Estimated by a model fitted to DFT

Fm-3m ThN(100) on P63/mmc Ta3AlC2(0001) by ML-predicted r2SCAN+rVV10 -> work of separation per unit area 2.5 J/m²
P42/mnm MoO2(001) on Fm-3m Ac(111) by ML-predicted r2SCAN+rVV10 -> work of separation per unit area 2.86 J/m²
film of silver cobalt oxide (10-10) on strontium pyroniobate (010) by ML-predicted r2SCAN+rVV10 -> work of separation per unit area 0.77 J/m²
film of barium trisulfide (001) on monoclinic HZO (001) [ferroelectric hafnia (100)] by ML-predicted r2SCAN+rVV10 -> work of separation per unit area 0.76 J/m²
film of pentatitanium trisilicide (0001) on tin disulfide (0001) by ML-predicted r2SCAN+rVV10 (remark: this method failed a lab check: work of separation) -> work of separation per unit area 3.89 J/m²
I41/amd Sn(110) on Pbca ZnAs(001) by ML-predicted r2SCAN+rVV10 (remark: this method failed a lab check: work of separation) -> work of separation per unit area 0.88 J/m²
P4/mmm TiAlN2(110) [rock salt (100)] on P4/mmm MnPd(101) by ML-predicted r2SCAN+rVV10 -> work of separation per unit area 1.83 J/m²
film of aluminum arsenide (110) on KErS2 (10-14) by ML-predicted r2SCAN+rVV10 -> work of separation per unit area 0.66 J/m²
titanium aluminide (101)/silica (100) (rutile type) stack by ML-predicted r2SCAN+rVV10 (remark: this method failed a lab check: a work of adhesion's change between two substrates) -> interface separation energy 0.83 J/m²
hafnium (0001)/lithium niobate-structured lithium tantalate (10−10) stack by ML-predicted r2SCAN+rVV10 (remark: this method failed a lab check: a work of adhesion's change between two substrates) -> interface separation energy 2.66 J/m²
film of Ca3BN3 (110) on neodymium orthoborate (100) by ML-predicted r2SCAN+rVV10 -> work of separation per unit area 1.42 J/m²
film of Hf5Ge3 (10-10) on beryllium (10-10) by ML-predicted r2SCAN+rVV10 -> work of separation per unit area 3.62 J/m²
film of aluminum fluoride (11-20) on trigonal germanium dioxide (10-11) by ML-predicted r2SCAN+rVV10 -> work of separation per unit area 1.28 J/m²
film of Cu3Al (100) on hexagonal lanthanum (0001) by ML-predicted r2SCAN+rVV10 -> work of separation per unit area 2.59 J/m²
Ama2 Sr2SnS4(100) on P4/nmm AgLaOS(102) by ML-predicted r2SCAN+rVV10 -> work of separation per unit area 0.74 J/m²
film of ruthenium (10-10) on hafnium diboride (11-20) by ML-predicted r2SCAN+rVV10 -> work of separation per unit area 4.86 J/m²
Fm-3m GeTe(110) on R-3 CaSnF6(01-12) by ML-predicted r2SCAN+rVV10 -> work of separation per unit area 0.35 J/m²
film of magnesium silicon arsenide (100) on rhombohedral alumina (11-23) by ML-predicted r2SCAN+rVV10 -> work of separation per unit area 1.81 J/m²
P63/mmc Tm(10-10) on P4/mmm NbRu(111) by ML-predicted r2SCAN+rVV10 -> work of separation per unit area 4.2 J/m²
film of CoSn (0001) on NbBO4 (110) by ML-predicted r2SCAN+rVV10 (remark: this method failed a lab check: work of separation) -> work of separation per unit area 1.78 J/m²
film of hexagonal cobalt (10-10) on indium (110) by ML-predicted r2SCAN+rVV10 -> work of separation per unit area 2.4 J/m²
Cmcm LaRh(001) on P42/mmc PtS(110) by ML-predicted r2SCAN+rVV10 (remark: this method failed a lab check: work of separation) -> work of separation per unit area 2.94 J/m²
film of molybdenum disilicide (001) on HgCdTe2 (112) [zincblende (110)] by ML-predicted r2SCAN+rVV10 (remark: this method failed a lab check: work of separation) -> work of separation per unit area 0.99 J/m²
film of silicon carbide (110) (F-43m) on lead chloride (001) by ML-predicted r2SCAN+rVV10 -> work of separation per unit area 0.88 J/m²
film of Nb3B2 (110) on TaMoN (001) by ML-predicted r2SCAN+rVV10 -> work of separation per unit area 3.06 J/m²
Fm-3m Ir(111) on Pm-3m BaZrO3(100) by ML-predicted r2SCAN+rVV10 (remark: this method failed a lab check: work of separation) -> work of separation per unit area 1.46 J/m²
film of copper germanide (001) on chromium tetraboride (101) by ML-predicted r2SCAN+rVV10 -> work of separation per unit area 2.49 J/m²
film of YRh2 (110) on Sr3SnO (110) by ML-predicted r2SCAN+rVV10 -> work of separation per unit area 1.97 J/m²
CuZn (110)/rock salt-structured strontium oxide (110) stack by ML-predicted r2SCAN+rVV10 (remark: this method failed a lab check: a work of adhesion's change between two substrates) -> interface separation energy 1.32 J/m²
P42/nmc HfO2(001) on Pnnm CaBr2(100) by ML-predicted r2SCAN+rVV10 -> work of separation per unit area 0.9 J/m²
rhodium (001)/wolframite-structured indium tantalate (−111) stack by ML-predicted r2SCAN+rVV10 (remark: this method failed a lab check: a work of adhesion's change between two substrates) -> interface separation energy 1.64 J/m²
P63/mmc Mg(0001) on Pm-3m ZrRh3(110) by ML-predicted r2SCAN+rVV10 -> work of separation per unit area 3.42 J/m²